Estimates, from a fitted model

Columns: ML-estimated melting point [kelvins]; ML-estimated Debye temperature θ_D [K]; ML-estimated atomic volume Ω [Å³]; ML-estimated bulk modulus [GPa]
Ge7Co: 758 333 17.84 90
TlLiCl2: 633 164 25.0 21
Sn$_2$Hf$_2$Rb$_5$Cl$_{17}$: 833 162 30.5 17
Sn0.93Ce0.07O2: 2037 527 12.06 200
ZnAg$_{2}$GeS$_{4}$: 1175 254 21.4 62
Zn$_3$P$_2$IrO$_{10}$: 1380 382 12.10 100
AlMnTbTe$_4$: 1286 183 30.9 34
CaSiCdSe4: 1208 223 25.7 41
ZrC$_2$: 2803 640 11.36 190
FeAl$_2$S$_4$: 1482 366 19.05 59
SiNa4: 726 272 28.7 18
RuLa$_2$SeO$_4$: 1903 330 15.91 120
GaPd22: 1695 274 14.83 190
Gd2SeCl4: 1136 224 24.3 49
La$_4$K$_2$Se$_6$S: 1586 210 29.4 40
NaSeCAs (Pnma): 625 172 24.0 17
Zr$_3$Ge$_2$: 2519 380 19.36 130
Sc$_{12}$Rb$_2$Si$_3$Se$_{12}$: 1905 307 23.0 57
Mn3Mo: 1662 421 13.07 150
PrRb$_3$Br$_6$: 975 126 40.1 13
Al$_3$Dy: 1617 402 19.27 77
Lu2Se3: 2003 216 27.0 55
Rb2SrO2 (P-1): 1261 232 22.7 39
Ba$_2$As$_{0.34}$Sb$_{1.66}$S$_5$: 1120 211 27.8 31